LaSbS₃ (space group P2₁/c, monoclinic); ML-r²SCAN+rVV10; bulk elastic modulus: 36 GPa
(010)-oriented Bi₃MgO₇ surface (space group Immm, orthorhombic); ML-DFT-r2SCAN; surface energy: 0.5 J/m^2
La₂MgPbO₆ (space group P1̄, triclinic); ML-r²SCAN+U (remark: without LO-TO splitting); highest Γ-point phonon frequency: 605 cm-1
NbPtSi on Si(001), with C segregation; ML-DFT-r2SCAN; specific interface energy γ_i: 1.3 J/m^2
Ni₂FeO₃ (space group C2/c, monoclinic); ML-r²SCAN+U; high-frequency dielectric constant: 6.1
Ba2Ni2Sn (space group C2/c); ML-r²SCAN+rVV10; rigidity modulus: 18 GPa
Hf₇ZrNi₁₆O₃₂ (space group P3₁, trigonal), point defect In_Ni; ML-r²SCAN with HSE06 band edges (remark: further charges may be stable); (0/-1) defect level above the top of the valence band: 3.6 eV
melt-quenched amorphous Si₀.₆₈B₀.₁₆Al₀.₀₉Li₀.₀₇O₁.₇₇; ML-DFT-r2SCAN (remark: a learned potential made the glass); static relative permittivity ε_r: 4.2
MoAu₇ (space group P6̄m2, hexagonal), one gold and one molybdenum atom with their lattice sites swapped, charge: 0; ML-DFT-r2SCAN; energy required to interchange two atoms on nearby lattice sites: 0.4 eV
Ca₃YRh₈ (space group R3m, rhombohedral); ML-DFT-r2SCAN; ρ(300 K): 38 μΩ-cm
InAuTe₂ (space group Cm, monoclinic); ML-HSE06+D3; formation energy: -0.2 eV per atom
Zr(0001) on TaSi2(11−21) (C40 structure); ML-r²SCAN+rVV10 (remark: this method failed a lab check); work of separation W_sep: 4.1 J/m^2
melt-quenched amorphous Te₀.₅₇Ge₀.₂₃Se₀.₁₁Si₀.₀₉; ML-r²SCAN+rVV10 (remark: a learned potential made the glass); E_form: 0.0 eV per atom
NaSbS₂ (space group C2/c, monoclinic), point defect Si_Sb; ML-r²SCAN with HSE06 band edges (remark: further charges may be stable); (0/-1) defect level above the top of the valence band: 0.5 eV
Si₃Cl₈ (space group F4̄3c, cubic); ML-r²SCAN+rVV10; bulk elastic modulus: 9 GPa
CsTiP₂S₈ (space group Cc, monoclinic); ML-r²SCAN+rVV10; hole effective mass m_p*: 5 m₀